Approximate values: calculated results with some random noise added.

When Al replacing Si in atomic layer 3 of the interface between amorphous Ti₀.₅₀(Si,Ge)0.50 and Si₀.₅Ge₀.₅ (site 1, coordinated to 1 Ge and 3 Si, wide sample 3) is treated with approximate HSE06+SOC, the segregation energy E_seg from the bulk is about -0.4 eV.
The value we adopt for the approximate HSE06 hybrid DFT (2+/+) charge transition level above the VBM of the complex formed by a missing oxygen atom and a titanium substitutional on hafnium in hafnon (hafnium silicate) is about 3.0 eV.
If you need the solute energy difference (germanium interior minus silicon interior) for Bi replacing Ge or Si at the interface between Ge and the Si(110) substrate (1.59 × 10¹⁴ atoms per square centimeter), approximate HSE06 hybrid DFT gives about 0.01 eV.
Note that the approximate HSE06 hybrid DFT pairing energy (positive if bound) for Fermi level at the host's own trapped hole's level for the complex formed by a tantalum substitutional on hafnium and a magnesium substitutional on hafnium in HfO₂ (hafnium oxide) (Pca2₁) (remark: the host may rearrange around Mg_Hf–Ta_Hf(+2); a lower state of Mg_Hf–Ta_Hf(+2) may be missing; the host may rearrange around Mg_Hf(+1)) is about 0.4 eV.
According to approximate r2SCAN meta-GGA, the (4+/3+) charge transition level above the VBM for the complex formed by a zirconium substitutional on hafnium and a carbon substitutional on oxygen in monoclinic hafnium oxide equals about 1.71 eV.
For reference, the approximate HSE06 hybrid DFT segregation energy from bulk Si₀.₇₅Ge₀.₂₅ for tin substituted for germanium or silicon at the interface of Si₀.₇₅Ge₀.₂₅ grown on Si(110) (1.19 × 10¹⁴ atoms per square centimeter) (remark: the alloy is an ordered stand-in) is 0.01 eV.
The approximate r2SCAN meta-GGA functional places the upper limit on E_mig for (0 1 0) in-plane diffusion for migration of the ruthenium interstitial in HfO₂ (hafnium oxide) (Pca2₁, polar orthorhombic, q=+1, unpaired electrons: 1) at 3.1 eV.
The value we adopt for the approximate HSE06 hybrid DFT pairing energy (positive if bound) for neutral defects of the complex formed by a silicon substitutional on indium and a magnesium substitutional on indium in bixbyite indium oxide (Ia-3) is about 2.45 eV.
Using approximate r2SCAN meta-GGA, we find that the Eb (solute–vacancy, positive = attractive) for v_W-mediated Nb_W diffusion in W (tungsten) (Im-3m, bcc) is about -0.03 eV.
Based on approximate r2SCAN+rVV10 with HSE06 band edges, the CBO (top layer − the bottom layer) for Mo0.5W0.5S2 on MoTe2 is estimated at about -0.6 eV.
The segregation energy from bulk In₀.₅Al₀.₅As obtained with approximate r2SCAN meta-GGA for Bi substituting for As or P at the In₀.₅Al₀.₅As/InP(001) interface (1.43 × 10¹⁴ atoms per square centimeter) is -0.2 eV.
Approximate r2SCAN meta-GGA | F migration by the interstitial mechanism in TiO2 (I41/amd, anatase, charge +1) (remark: At the highest saddle the closed shell isn't the lowest electronic state) | upper bound to the energy barrier for migration in three dimensions | about 2.89 eV
Within the approximate r2SCAN+rVV10 with HSE06 band edges approximation, the VBO (film − the substrate) for an YN(100)/hexagonal CdS(11-20) junction takes the value about 0.44 eV.
Going by approximate HSE06 hybrid DFT, the dopant energy on the Si lattice site in the second Si atomic layer from the interface, relative to the primary interface site for antimony substituted for germanium or silicon at the interface of Si₀.₇₅Ge₀.₂₅ grown on Si(001) (1.69 × 10¹⁴ atoms per square centimeter) (remark: the alloy is an ordered stand-in) should be 0.06 eV.
In approximate HSE06 hybrid DFT, the pairing energy (positive if bound) for neutral defects associated with the complex formed by a fluorine substitutional on oxygen and an aluminum substitutional on hafnium in HfZrO₄ (HZO) (Pc, ordered alloy) is about 4.89 eV.
Our approximate r2SCAN+rVV10 estimate of the unrelaxed W_sep for the Sb(0001)/SnS₂ monolayer contact is 0.5 J/m².
The pairing energy (positive if bound) for neutral defects for the complex formed by interstitial nickel and a zinc substitutional in c-silicon, according to approximate HSE06 hybrid DFT, is 1.4 eV.
